Approximate values from a learned model

orthorhombic SiBaS (Pmn21, No. 31), 300 K; ML-r2SCAN; percentage of κ_lat carried by phonon coherences 4.9
hexagonal Mg3Rh2Ag3 (P-62m, No. 189); ML-r2SCAN; R at the reflectance dip 49.4 %